Machine-learning estimates, not calculations

Cu2ZnSnS4 (001)/BeSe (100) stack
functional: estimated r²SCAN+rVV10
work per unit area to separate the interface into two free surfaces: 1.83 J m⁻²

NbGa3 (101)/NdCd (100) stack
functional: estimated r²SCAN+rVV10
work per unit area to separate the interface into two free surfaces: 2.98 J m⁻²